According to ML-RPBE, a (0 1 0)-oriented Sr2Pd5Zn4 surface [Fmmm] has an energy of hydrogen adsorption with the revised Perdew–Burke–Ernzerhof (RPBE) functional of -0.35 eV. According to ML-r²SCAN+rVV10 with HSE06 band edges, Cmc21 Rb2S3(100) on P-3m1 Tm2O2S(0001), fit 2 (remark: 4f levels left out) has a valence band offset ΔE_v (positive if lower in Tm2O2S) of 0.71 eV. According to ML-r2SCAN meta-GGA, amorphous 80.2TiO2·7Ta2O5·12.8SiO2 (remark: a learned potential made the glass) has a zero-frequency dielectric constant of 22.9. According to ML-r²SCAN+rVV10, Hf(0001) on TiSi(110) (FeB structure) (remark: this method failed a lab check) has an interface separation energy of 3.46 J m⁻². According to ML-r²SCAN+U, PbMn2SnO8 [Cmmm] has a conduction-band effective mass of 0.47 m₀. At the ML-DFT (PBEsol) level, V3AlC2 [P6_3/mmc] shows a predicted band-gap energy of 0.00 eV. At the ML-GW (G0W0@r²SCAN) level, La3Mg2Cd6Ag3S14 [I4_1md] shows a predicted band-gap energy of 2.12 eV. According to ML-r²SCAN with HSE06 band edges, IrSn2 on top of Si (110) (remark: this method failed a lab check) has a Schottky barrier to the conduction band of 0.67 eV.